- CaScRh2 in P4/mmm, (310) surface: ML-r²SCAN surface energy γ 1.47 J/m²
- La₅Pd₃ in I4/mcm: ML-r²SCAN shear modulus of elasticity 10.7 GPa
- BiI₃ in P-31m, tin substituting for bismuth (Sn_Bi): ML-r2SCAN+rVV10 with HSE06 band edges (remark: further charges may be stable) (0/1+) CTL above the VBM 1.04 eV
- melt-quenched amorphous silicon strontium oxynitride (Sr/(Si+Sr) = 0.26, N/(N+O) = 0.29): ML-r²SCAN (remark: a learned potential made the glass) predicted band gap including tail states 3.42 eV